Surrogate-model predictions

| crystal | space group | case | theory | remark | result |
|---|---|---|---|---|---|
| rhombohedral lanthanum aluminum oxide | - | pair made of Sn incorporated on the La sublattice and Na incorporated on the Al sublattice | ML-predicted HSE06 | shallow levels aren't counted | (3+/2+) defect level above the top of the valence band 0.06 eV |
| ZrSiO4 | I41/amd | Cl on O's site next to a vacancy of Zr | ML-estimated HSE06 | shallow levels aren't counted | (-/3-) defect level above the top of the valence band 2.09 eV |